Machine-learning estimates, not calculations

ML-r2SCAN gives Na on Y moving with a neighbouring V_Y, q = -5 in YOF [R-3m] (rhombohedral) a kinetic barrier to long-range diffusion of 2.72 eV.